ML-estimated elastic stiffness constant C13 [Yb2Cd17 (R-3m)] = 32.1 GPa